Estimates, from a fitted model

Columns: ML-estimated compression modulus [GPa]; ML-estimated thermal conductivity [W m⁻¹ K⁻¹]
BaI0.25Br0.75F: 40.9 1.3
Sb3Si: 39.8 13
CI3: 9.0 1.4
K(RhSb3)4: 89 2.9
lanthanum monoxide: 129 43
NdTa: 73 13
TbNdO3: 150 2.0
AgCo(CO3)2: 95 2.5